formula; space group; case; method; result
ZrCuZn5(001) surface; P4/mmm; -; ML-r2SCAN; energy of adsorption of NH3 (r²SCAN meta-GGA) -0.80 eV
InZrF7; P21/c; (100) surface; ML-RPBE; E_ad of N using RPBE 3.13 eV
Th2U2N7(111) surface; Fd-3m; -; ML-RPBE; E_ad of N using RPBE 0.85 eV
SrZn7Te12(110) surface; Im-3; -; ML-RPBE; *CH3 adsorption energy ΔE from RPBE 1.07 eV
TiCoC2(10-11) surface; R-3m; -; ML-RPBE; E_ad of H using RPBE -0.58 eV
Zr5AlSn3(10-10) surface; P63/mcm; -; ML-BEEF-vdW, on RPBE's structures; BEEF-vdW hydrogen adsorption energy E_ads -0.88 eV
Y3Hf7MgSc7Pt14; P222; (110) surface; ML-RPBE; E_ad of Cl using RPBE -2.46 eV
Hg(NO3)2; Pa-3; (111) surface; an ML model of the study of adsorption in HSE06 (starting from r²SCAN's structures); energy of adsorption of H2O from the Heyd–Scuseria–Ernzerhof (HSE06) functional -0.69 eV
TiCr2Ir3(121) surface; P2/c; -; ML-RPBE; *OH adsorption energy ΔE from RPBE -0.91 eV
KY2Al20Zn12O24Se10(001) surface; P4mm; -; ML-RPBE; E_ad of H using RPBE 0.08 eV
Ag5InSn(40-1) surface; C2/c; -; ML-r2SCAN; DFT-r2SCAN adsorption energy of atomic nitrogen 1.56 eV
Sc2CoPtGa4(211) surface; Amm2; -; an ML model of the study of adsorption in HSE06 (starting from r²SCAN's structures); energy of adsorption of H2O from the Heyd–Scuseria–Ernzerhof (HSE06) functional -0.86 eV
KTlSc2S4(0001) surface; P-6m2; -; an ML model of the study of adsorption in HSE06+D4 (starting from r²SCAN's structures); E_ads of CO (HSE06+D4) -0.33 eV
HgGa6GeAs8; F-43m; (100) surface; ML-RPBE; E_ad of H using RPBE 0.17 eV
NbPd6Hg(001) surface; P4/mmm; -; ML-RPBE; E_ad of C using RPBE 2.67 eV
Y3In2Pd3; Cmcm; (023) surface; ML-RPBE; *CO adsorption energy ΔE from RPBE -1.22 eV